Neural-network predictions (not first-principles results)

Task: estimate the ML-HSE06 with spin–orbit coupling result for In0.625Al0.375As0.5625Sb0.4375/GaSb on AlAs0.25Sb0.75(001) (remark: this method failed a lab check).
Answer: valence band step from GaSb to In0.625Al0.375As0.5625Sb0.4375 -0.43 eV

Q: What does ML-HSE06 with spin–orbit coupling give for In0.75Ga0.25P/In0.5625Ga0.4375As0.6875Sb0.3125 on In0.5625Al0.4375As(110) (remark: this method failed a lab check)?
A: The valence band step from In0.5625Ga0.4375As0.6875Sb0.3125 to In0.75Ga0.25P is -0.78 eV.

Task: estimate the ML-HSE06 with spin–orbit coupling result for GaAs/GaAs0.1875Sb0.8125 on GaAs(001) (remark: this method failed a lab check).
Answer: valence band step from GaAs0.1875Sb0.8125 to GaAs -0.98 eV

Task: estimate the ML-HSE06 with spin–orbit coupling result for Hg0.625Zn0.0625Mg0.3125S/InAs0.3125P0.6875 on InP(001) (remark: this method failed a lab check).
Answer: valence band step from InAs0.3125P0.6875 to Hg0.625Zn0.0625Mg0.3125S -0.74 eV

Q: What does ML-HSE06 with spin–orbit coupling give for the In0.4375Ga0.5625As0.625P0.375/GaAs0.875P0.125 interface on a (001) Hg0.0625Zn0.9375Se substrate (remark: this method failed a lab check)?
A: The valence band step from GaAs0.875P0.125 to In0.4375Ga0.5625As0.625P0.375 is -0.05 eV.

Task: estimate the ML-HSE06 with spin–orbit coupling result for the In0.5Ga0.5N/In0.1875Ga0.8125N interface on a (10−10) GaN substrate (remark: this method failed a lab check).
Answer: valence band step from In0.1875Ga0.8125N to In0.5Ga0.5N 0.22 eV

Q: What does ML-HSE06 with spin–orbit coupling give for the In0.0625Al0.9375As/Zn0.8125Mg0.1875Se interface on a (001) GaAs substrate (remark: this method failed a lab check)?
A: The valence band step from Zn0.8125Mg0.1875Se to In0.0625Al0.9375As is 0.67 eV.

Q: What does ML-HSE06 with spin–orbit coupling give for the Si0.125Ge0.875/Si0.46875Ge0.53125 interface on a (001) Si0.375Ge0.625 substrate (remark: this method failed a lab check)?
A: The valence band step from Si0.46875Ge0.53125 to Si0.125Ge0.875 is 0.33 eV.

Q: What does ML-HSE06 with spin–orbit coupling give for the Hg0.125Mg0.875Se/CdS interface on a (001) Hg0.25Mg0.75Se substrate (remark: this method failed a lab check)?
A: The valence band step from CdS to Hg0.125Mg0.875Se is -0.01 eV.

Q: What does ML-HSE06 with spin–orbit coupling give for the Al0.5625Ga0.4375As0.6875P0.3125/GaP0.6875Sb0.3125 interface on a (001) GaAs substrate (remark: this method failed a lab check)?
A: The valence band step from GaP0.6875Sb0.3125 to Al0.5625Ga0.4375As0.6875P0.3125 is -0.60 eV.

Q: What does ML-HSE06 with spin–orbit coupling give for the In0.1875Ga0.8125As/AlAs0.4375P0.5625 interface on a (001) GaAs substrate (remark: this method failed a lab check)?
A: The valence band step from AlAs0.4375P0.5625 to In0.1875Ga0.8125As is 0.84 eV.

Q: What does ML-HSE06 with spin–orbit coupling give for the In0.25Al0.4375Ga0.3125As0.5P0.5/GaP0.625Sb0.375 interface on a (001) In0.81Al0.19As substrate (remark: this method failed a lab check)?
A: The valence band step from GaP0.625Sb0.375 to In0.25Al0.4375Ga0.3125As0.5P0.5 is -0.51 eV.